{"compound": "Cs₂MgGeTe₄", "space_group": "#121", "system": "(102) surface", "method": "ML-r²SCAN+rVV10", "γ_surf [J/m²]": 0.32}
{"compound": "Cu₂Hg₂CdMg₃Al₂Te₁₀", "space_group": "#5", "system": "(11-1) surface", "method": "ML-r²SCAN+rVV10", "γ_surf [J/m²]": 0.44}